Neural-network predictions (not calculations).

Calculations on a ScGe contact to diamond (110) with ML-r²SCAN with HSE06 band edges (remark: this method failed a lab check) yield an n-type Schottky barrier height of 4.29 eV.

Calculations on a La₄Rh₃ contact to AlGaN₂ (0001) with ML-r²SCAN with HSE06 band edges (remark: this method failed a lab check) yield an n-type Schottky barrier height of 0.92 eV.